Estimates from a network trained on simulations for materials that may not exist.

hexagonal AlN (11-20) covered by orthorhombic GeS (100) was studied in ML-r2SCAN+rVV10 with HSE06 band edges, where its valence offset (film less substrate) equals 1.87 eV.

Within ML-r2SCAN+rVV10 with HSE06 band edges, monoclinic As2Se3 (010) covered by cubic RuSi (100) is found to have a valence offset (film less substrate) of 0.63 eV.

Within ML-r2SCAN+rVV10 with HSE06 band edges, cubic Lu2O3 (100) covered by tetragonal MgGeAs2 (100) is found to have a valence offset (film less substrate) of 3.17 eV.

Within ML-r2SCAN+rVV10 with HSE06 band edges, cubic GaAs (100) covered by monoclinic La2SiO5 (10-1) is found to have a valence offset (film less substrate) of -3.49 eV.

Within ML-r2SCAN+rVV10 with HSE06 band edges, cubic NaF (100) covered by rhombohedral Bi2Se3 (0001) is found to have a valence offset (film less substrate) of 2.71 eV.

Within ML-r2SCAN+rVV10 with HSE06 band edges, cubic LiCl (100) covered by hexagonal GaN (11-20) is found to have a valence offset (film less substrate) of 1.98 eV.

monoclinic HfZrO4 (001) [ferroelectric hafnia (100)] covered by cubic Xe (111) was studied in ML-r2SCAN+rVV10 with HSE06 band edges, where its valence offset (film less substrate) equals 0.45 eV.

P31c Si3N4(10-10) on Fm-3m Cs2SnCl6(111) was studied in ML-r2SCAN+rVV10 with HSE06 band edges, where its valence offset (film less substrate) equals 2.08 eV.

cubic SrTiO3 (100) covered by hexagonal Li3As (0001), lattice match 2 was studied in ML-r2SCAN+rVV10 with HSE06 band edges, where its valence offset (film less substrate) equals 2.98 eV.

Within ML-r2SCAN+rVV10 with HSE06 band edges, rhombohedral MgCO3 (10-14) covered by TiO2 (112) [I4_1/amd] is found to have a valence offset (film less substrate) of 0.38 eV.

Within ML-r2SCAN+rVV10 with HSE06 band edges, I-42d CaGeN2(001) on C2/c GdNbO4(110) (remark: 4f levels left out) is found to have a valence offset (film less substrate) of 2.10 eV.

Within ML-r2SCAN+rVV10 with HSE06 band edges, cubic SrTiO3 (110) covered by cubic ScN (100) is found to have a valence offset (film less substrate) of 2.58 eV.

Within ML-r2SCAN+rVV10 with HSE06 band edges, trigonal Pd3P2S8 (0001) covered by cubic CdTe (110) is found to have a valence offset (film less substrate) of 1.64 eV.

tetragonal SnO2 (110) covered by tetragonal Ba2ZrO4 (110) was studied in ML-r2SCAN+rVV10 with HSE06 band edges, where its valence offset (film less substrate) equals 0.91 eV.

Within ML-r2SCAN+rVV10 with HSE06 band edges, monoclinic La2SiO5 (100) covered by rhombohedral Sb2Te2Se (0001) is found to have a valence offset (film less substrate) of 1.83 eV.

cubic FeSi (100) covered by tetragonal CdZnTe2 (100) [zincblende (110)], lattice match 4 was studied in ML-r2SCAN+rVV10 with HSE06 band edges, where its valence offset (film less substrate) equals -0.02 eV.

Within ML-r2SCAN+rVV10 with HSE06 band edges, orthorhombic Rb2S5 (001) covered by trigonal BaMg2Sb2 (0001) is found to have a valence offset (film less substrate) of 1.58 eV.

Within ML-r2SCAN+rVV10 with HSE06 band edges, P63/mmc BN(0001) on F-43m BeS(111)A, fit 2 is found to have a valence offset (film less substrate) of -0.90 eV.

Fm-3m SrTe(100) on P-4m2 AlGaAs2(112) [zincblende (110)] was studied in ML-r2SCAN+rVV10 with HSE06 band edges, where its valence offset (film less substrate) equals -0.09 eV.

orthorhombic BaNb2O6 (010) covered by orthorhombic La2TiO5 (001) was studied in ML-r2SCAN+rVV10 with HSE06 band edges, where its valence offset (film less substrate) equals 0.49 eV.

Within ML-r2SCAN+rVV10 with HSE06 band edges, trigonal CuScS2 (11-20) covered by orthorhombic SnS (100) is found to have a valence offset (film less substrate) of 0.09 eV.

tetragonal HfSiO4 (101) covered by tetragonal MnF2 (100) was studied in ML-r2SCAN+rVV10 with HSE06 band edges, where its valence offset (film less substrate) equals 0.88 eV.

Within ML-r2SCAN+rVV10 with HSE06 band edges, trigonal SiO2 (10-11) covered by tetragonal BaHCl (001), lattice match 2 is found to have a valence offset (film less substrate) of 2.92 eV.

cubic Si (111) covered by cubic SrO (100) was studied in ML-r2SCAN+rVV10 with HSE06 band edges, where its valence offset (film less substrate) equals -3.03 eV.

Within ML-r2SCAN+rVV10 with HSE06 band edges, orthorhombic ScAlN2 (010) [wurtzite (10-10)] covered by cubic KCl (100) is found to have a valence offset (film less substrate) of -3.61 eV.

Within ML-r2SCAN+rVV10 with HSE06 band edges, tetragonal SnF4 (001) covered by cubic AlSb (110) is found to have a valence offset (film less substrate) of 5.12 eV.

Within ML-r2SCAN+rVV10 with HSE06 band edges, trigonal CaZn2P2 (0001) covered by SiO2 (100) [P4_12_12] is found to have a valence offset (film less substrate) of -3.55 eV.

hexagonal BaAgSb (0001) covered by cubic LiI (100) was studied in ML-r2SCAN+rVV10 with HSE06 band edges, where its valence offset (film less substrate) equals -4.52 eV.

Within ML-r2SCAN+rVV10 with HSE06 band edges, tetragonal AgGaTe2 (110) covered by rhombohedral CuGaO2 (01-12) is found to have a valence offset (film less substrate) of -0.91 eV.

P-4m2 AlGaAs2(112) [zincblende (110)] on P63mc InN(10-10) was studied in ML-r2SCAN+rVV10 with HSE06 band edges, where its valence offset (film less substrate) equals 0.80 eV.

Within ML-r2SCAN+rVV10 with HSE06 band edges, cubic ZnS (110) covered by tetragonal SrWO4 (001) is found to have a valence offset (film less substrate) of -2.37 eV.

Pnma GdScO3(100) on Pca21 HfO2(210) was studied in ML-r2SCAN+rVV10 with HSE06 band edges (remark: 4f levels left out), where its valence offset (film less substrate) equals -0.02 eV.